# Properties predicted by machine learning for materials that may not exist (not calculations)

| Compound | Space group | System | Functional | Remark | Result |
|---|---|---|---|---|---|
| (112) tetragonal WRu surface | P4/mmm, tetragonal | - | ML-r²SCAN | - | work function φ 4.27 eV |
| monoclinic La2GeSe5 | P21/c, monoclinic | V_La⁰ center, La-rich regime | ML-r²SCAN | - | E_f 8.25 eV |
| C3H9Li2NO7S | P-1 | - | ML-HSE06 | - | predicted band gap 6.80 eV |
| In0.1875Al0.8125Sb/Al0.6875Ga0.3125P heterojunction, pseudomorphic on InP(001) | - | - | ML-HSE06+SOC | this method failed a lab check | conduction band discontinuity ΔE_c (positive if higher in Al0.6875Ga0.3125P) -0.46 eV |
| hexagonal zirconium | P63/mmc, hexagonal | dilute-limit Co incorporation | ML-r²SCAN | - | enthalpy of solution from the pure element 1.00 eV |
| hafnium diboride (10-11) deposited on sodium bismuthate (0001) | - | - | ML-r2SCAN+rVV10 with HSE06 band edges | this method failed a lab check | barrier height Φ_Bn -0.68 eV |
| orthorhombic CaCdSiS4 | Pnma, orthorhombic | - | ML-HSE06 with spin-orbit coupling where it matters, over all directions | - | average electron effective mass 0.46 m₀ |
| amorphous Ti32Al26Si24B18 oxide | - | - | ML-r2SCAN with HSE06's shift | a learned potential made the glass; this method failed a lab check | predicted Tauc gap 4.44 eV |